Surrogate-model predictions

Calculations on P-3m1 Sb2Te(0001) on Pm-3n Nb3Au(111) with ML-estimated r2SCAN+rVV10 yield an interfacial work of separation of 2.46 J/m^2.
Calculations on the ZnCN2(110)/cubic CuI(110) interface with ML-estimated r2SCAN+rVV10 yield an interfacial work of separation of 0.41 J/m^2.
Calculations on the Ta2B(001)/FeAs2(101) interface with ML-estimated r2SCAN+rVV10 (remark: this method failed a lab check: work of separation) yield an interfacial work of separation of 4.42 J/m^2.
With ML-estimated r2SCAN+rVV10, we obtain for I4/mcm Ta2B(101) on I4/mmm In(101) an interfacial work of separation of 2.83 J/m^2.
With ML-estimated r2SCAN+rVV10, we obtain for I4/mmm In(101) on I41/amd ZrSiO4(100) (remark: this method failed a lab check: work of separation) an interfacial work of separation of 0.59 J/m^2.
With ML-estimated r2SCAN+rVV10, we obtain for the TiNb3O6(10-11)/SnTe(110) interface an interfacial work of separation of 0.72 J/m^2.
Calculations on the LaMg3(110)/Ta3N5(001) interface with ML-estimated r2SCAN+rVV10 (remark: this method failed a lab check: work of separation) yield an interfacial work of separation of 2.31 J/m^2.
With ML-estimated r2SCAN+rVV10, we obtain for the Cr3C(011)/CaCO3(10-14) interface (remark: this method failed a lab check: work of separation) an interfacial work of separation of 1.57 J/m^2.
With ML-estimated r2SCAN+rVV10, we obtain for the TmMg(100)/SrCN2(11-20) interface (remark: this method failed a lab check: work of separation) an interfacial work of separation of 1.18 J/m^2.
Calculations on the Co2B(110)/PtSb(10-10) interface with ML-estimated r2SCAN+rVV10 yield an interfacial work of separation of 3.08 J/m^2.
With ML-estimated r2SCAN+rVV10, we obtain for Im-3m Na(110) on Pnnm FeAs2(101) (remark: this method failed a lab check: work of separation) an interfacial work of separation of 1.31 J/m^2.
Calculations on P213 RhSi(111) on R-3 CaSnF6(01-12) with ML-estimated r2SCAN+rVV10 (remark: this method failed a lab check: work of separation) yield an interfacial work of separation of 0.58 J/m^2.